Within an ML model of a learned potential, amorphous Si76Mg24 oxynitride with 10% N is found to have a density ρ of 2.5 g cm⁻³.
MgTaCN in P4/mmm was studied in ML-r²SCAN, where its bulk modulus B$_0$ equals 252 GPa.